Rough figures, taken from calculations and perturbed at random.

Property: shift of the electron barrier; system: the In-on-Si substitution with 3 Ti, 2 Ge and 1 Si neighbours at the a-Ti<sub>0.62</sub>(Si,Ge)0.38-on-Si<sub>0.5</sub>Ge<sub>0.5</sub> contact (layer 1, site 1, sample 3); approximate r²SCAN (Ansatz, on VASP's structure, k points: 4, spin orbit: False) value: about 0.05 eV.
Evaluating the shift of the electron barrier for P_Si at the a-Ti<sub>0.50</sub>(Si,Ge)0.50/Si<sub>0.5</sub>Ge<sub>0.5</sub> contact (sample 4, plane 3, site 1, neighbours: 3 Ge, 1 Si) with approximate r²SCAN (VASP, relaxed) gives about -0.12 eV.
Using approximate r²SCAN (VASP, relaxed), we find that the shift of the electron barrier for Al for Si in plane 1 (site 5, with 2 Ti and 3 Si as neighbours) at a contact of amorphous Ti0.50Si0.50 on Si, wide sample 9 is 0.11 eV.
We report the approximate HSE06 (VASP, unrelaxed) shift of the electron barrier for the amorphous Ti<sub>0.50</sub>(Si,Ge)0.50 contact to Si<sub>0.5</sub>Ge<sub>0.5</sub> with In replacing Ge in the film (wide sample 3, site 17, neighbouring atoms 5 Ti, 1 Ge and 3 Si) as about -0.11 eV.
Approximate r²SCAN (Ansatz, unrelaxed, k points: 4) puts the shift of the electron barrier for P_Si at the a-Ti<sub>0.33</sub>Si<sub>0.67</sub>/Si contact (plane 1, site 1, 4 Si neighbours, sample 3) at about -0.4 eV.
At the approximate r²SCAN (VASP, relaxed) level, the shift of the electron barrier for Sb for Si in the film (site 4, with 5 Ti and 3 Si as neighbours) at a contact of amorphous Ti0.50Si0.50 on Si, sample 14 is about 0.08 eV.
If you need the shift of the electron barrier for the In dopant occupying Si site 4 in plane 3 of an amorphous Ti<sub>0.50</sub>Si<sub>0.50</sub> contact to Si (1 Ti and 4 Si nearest neighbors, sample 9), approximate r²SCAN (VASP, relaxed, force limit: 0.02, k points: 4, spin orbit: False) gives about 0.26 eV.
Based on approximate HSE06 + SOC, the shift of the electron barrier for the P-on-Si defect in atomic layer 4 (site 7, next to 4 Si atoms) of the Si/amorphous Ti<sub>0.50</sub>Si<sub>0.50</sub> junction, wide sample 5 is estimated at -0.60 eV.
The approximate HSE06 + SOC data give the shift of the electron barrier for Sn substituting for Ge in plane 4 (site 5, 1 Ge and 3 Si neighbors) at the a-Ti<sub>0.50</sub>(Si,Ge)0.50/Si<sub>0.5</sub>Ge<sub>0.5</sub> interface, wide sample 3 as about -0.04 eV.
Property: shift of the electron barrier; system: S substituting for Ge in plane 3 (site 6, 1 Ge and 3 Si neighbors) at the a-Ti<sub>0.50</sub>(Si,Ge)0.50/Si<sub>0.5</sub>Ge<sub>0.5</sub> interface, wide sample 7; approximate r²SCAN (VASP, relaxed) value: about -0.1 eV.
Applied to Ga_Si at the a-Ti<sub>0.50</sub>Si<sub>0.50</sub>/Si contact (plane 5, site 2, 4 Si neighbours, sample 1), approximate HSE06 + SOC gives the shift of the electron barrier as 0.85 eV.
In the case of As for Si in the film (site 8, with 5 Ti, 2 Ge and 2 Si as neighbours) at a contact of amorphous Ti0.50(Si,Ge)0.50 on Si0.5Ge0.5, sample 15, the shift of the electron barrier from approximate r²SCAN (VASP, relaxed) is about 0.03 eV.
For Sn for Si in plane 2 (site 4, with 3 Ti and 3 Si as neighbours) at a contact of amorphous Ti0.50Si0.50 on Si, sample 16, the shift of the electron barrier expected from approximate r²SCAN (VASP, relaxed) is about -0.13 eV.
The approximate HSE06 + SOC value of the shift of the electron barrier for Ga for Si in plane 3 (site 1, with 4 Si as neighbours) at a contact of amorphous Ti0.50Si0.50 on Si, sample 1 is 0.28 eV.
Approximate r²SCAN (VASP, relaxed, force limit: 0.01, spin orbit: False) shift of the electron barrier for the amorphous Ti<sub>0.50</sub>(Si,Ge)0.50 contact to Si<sub>0.5</sub>Ge<sub>0.5</sub> with Sb replacing Ge in the film (wide sample 6, site 20, neighbouring atoms 7 Ti, 1 Ge and 1 Si): about 0.10 eV.
The shift of the electron barrier obtained with approximate r²SCAN (VASP, relaxed) for B_Si at the a-Ti<sub>0.50</sub>Si<sub>0.50</sub>/Si contact (plane 5, site 1, 4 Si neighbours, sample 17) is about 1.03 eV.
For the shift of the electron barrier of As_Si at the a-Ti<sub>0.50</sub>Si<sub>0.50</sub>/Si contact (plane 2, site 1, 4 Si neighbours, sample 15), approximate r²SCAN (VASP, relaxed, force limit: 0.01) yields about -0.36 eV.
If you need the shift of the electron barrier for B_Si at the a-Ti<sub>0.50</sub>Si<sub>0.50</sub>/Si contact (plane 3, site 2, 4 Si neighbours, sample 22), approximate r²SCAN (VASP, relaxed) gives about 0.7 eV.
